Machine-learning estimates, not calculations

Crystal & Theory & Remark & Result \\
\hline
P4/nmm BaHfN2(001) on P63mc GaN(10-10) & ML-predicted r²SCAN+rVV10 & - & work of separation (WoS) 0.92 J/m² \\
Co2Si(001) (Pnma)/ZrPtGe(101) (Pnma) junction & ML-predicted r²SCAN+rVV10 & - & work of separation (WoS) 3.55 J/m² \\
SrH2(100) (Pnma)/CaMoO4(001) (I41/a) junction & ML-predicted r²SCAN+rVV10 & - & work of separation (WoS) 0.93 J/m² \\
Pnnm FeSe2(001) on Pnma TlAgTe(101) & ML-predicted r²SCAN+rVV10 & - & work of separation (WoS) 0.76 J/m² \\
HfTe5(010) (Cmcm)/RbHoS2(0001) (R-3m) junction & ML-predicted r²SCAN+rVV10 & this method failed a lab check: work of separation & work of separation (WoS) 0.33 J/m² \\
Pm-3m MgAu(100) on Cmcm HfGe2(021) & ML-predicted r²SCAN+rVV10 & - & work of separation (WoS) 1.9 J/m² \\
Zn2SnO4(001) (Imma) [spinel (100)]/BaZrO3(100) (Pm-3m) junction & ML-predicted r²SCAN+rVV10 & - & work of separation (WoS) 1.91 J/m² \\
TiSi(110) (Pnma)/FeNi3(100) (Pm-3m) junction & ML-predicted r²SCAN+rVV10 & - & work of separation (WoS) 4.41 J/m² \\
Nb3Pt(110) (Pm-3n)/KDyS2(10-14) (R-3m) junction & ML-predicted r²SCAN+rVV10 & this method failed a lab check: work of separation & work of separation (WoS) 1.78 J/m² \\
TaS2(0001) (P63/mmc)/TiW(110) (Fd-3m) [bcc (110)] junction & ML-predicted r²SCAN+rVV10 & - & work of separation (WoS) 2.91 J/m² \\
Ir(100) (Fm-3m)/Sr(10-10) (P63/mmc) junction & ML-predicted r²SCAN+rVV10 & - & work of separation (WoS) 3.26 J/m² \\
Al(111)/ZnTiO3(0001) & ML-predicted r²SCAN+rVV10 & this method failed a lab check: a work of adhesion's change between two substrates & interfacial cleavage energy 1.07 J/m² \\
SrTiO3(100) (Pm-3m)/Cu3TaSe4(100) (P-43m) junction & ML-predicted r²SCAN+rVV10 & - & work of separation (WoS) 0.98 J/m² \\
Fm-3m Cu(111) on Pm-3m YZn(100) & ML-predicted r²SCAN+rVV10 & - & work of separation (WoS) 2.97 J/m² \\
Ca3SiO(001) (Pnma)/CaTiO3(001) (Pnma) junction & ML-predicted r²SCAN+rVV10 & - & work of separation (WoS) 1 J/m² \\
Ti2AlN(0001) (P63/mmc)/CdZnTe2(100) (P-4m2) [zincblende (110)] junction & ML-predicted r²SCAN+rVV10 & this method failed a lab check: work of separation & work of separation (WoS) 2.34 J/m² \\
TaIr3(110) (Pm-3m)/Zr(10-10) (P63/mmc) junction & ML-predicted r²SCAN+rVV10 & - & work of separation (WoS) 5.69 J/m² \\
I4/mcm Mo2B(101) on P63/mmc MoS2(0001) & ML-predicted r²SCAN+rVV10 & this method failed a lab check: work of separation & work of separation (WoS) 1.54 J/m² \\
Ni2Si(001) (Pnma)/Cu2SiS3(010) (Cc) junction & ML-predicted r²SCAN+rVV10 & this method failed a lab check: work of separation & work of separation (WoS) 2 J/m² \\
Ir(111)/NbB(010) & ML-predicted r²SCAN+rVV10 & this method has passed no lab check, and failed one on pairs that react & interfacial cleavage energy 5.48 J/m² \\
Ru(10-10) (P63/mmc)/BaMoO3(100) (Pm-3m) junction & ML-predicted r²SCAN+rVV10 & - & work of separation (WoS) 2.9 J/m² \\
RhSi(100) (P213)/Ni(111) (Fm-3m) junction & ML-predicted r²SCAN+rVV10 & - & work of separation (WoS) 3.65 J/m² \\
Ni(001)/B-terminated ScB2(0001) & ML-predicted r²SCAN+rVV10 & this method has passed no lab check, and failed one on pairs that react & interfacial cleavage energy 5.62 J/m² \\
Fe(110) (Im-3m)/AcH2(111) (Fm-3m) junction & ML-predicted r²SCAN+rVV10 & - & work of separation (WoS) 2.11 J/m² \\
Pnnm Pd2B(110) on F-43m TbNiSb(110) & ML-predicted r²SCAN+rVV10 & this method failed a lab check: work of separation & work of separation (WoS) 2.38 J/m² \\
Ag3Sn(001) (Pmmn)/Ba3MgNb2O9(0001) (P-3m1) junction & ML-predicted r²SCAN+rVV10 & this method failed a lab check: work of separation & work of separation (WoS) 1.01 J/m² \\
TiB2(10-12) (P6/mmm)/Ni3Se2(10-11) (R32) junction & ML-predicted r²SCAN+rVV10 & - & work of separation (WoS) 2.93 J/m² \\
Na2Te(110) (Fm-3m)/AgInTe2(110) (I-42d) junction & ML-predicted r²SCAN+rVV10 & - & work of separation (WoS) 0.44 J/m² \\
LaMg3(111) (Fm-3m)/VIr3(100) (Pm-3m) junction & ML-predicted r²SCAN+rVV10 & - & work of separation (WoS) 3.78 J/m² \\
Sc2C(01-11) (P-3m1)/LaPb3(111) (Pm-3m) junction & ML-predicted r²SCAN+rVV10 & - & work of separation (WoS) 1.86 J/m² \\
BaMoO3(100) (Pm-3m)/CoGa(110) (Pm-3m) junction & ML-predicted r²SCAN+rVV10 & - & work of separation (WoS) 2.05 J/m² \\
Nb3Pt(110) (Pm-3n)/TaP(103) (I41md) junction & ML-predicted r²SCAN+rVV10 & - & work of separation (WoS) 3.97 J/m² \\